Learned estimates of DFT results for real and hypothetical materials (not calculations)

[ML-r²SCAN] Y2Al3Ga5Se10S5 (P-3m1): electronic permittivity by r2SCAN = 5.59
[an ML model of a learned potential] Ge₃₃Sb₂₆Te₂₂Ga₁₉ glass: density = 5.36 g/cm³
[ML-HSE] Se₇₉Te₁₁Si₁₀ glass (remark: a learned potential made the glass): estimated gap without tail states = 2.07 eV
[ML-r²SCAN] YCoAs₂ (P4/nmm): bulk modulus = 101 GPa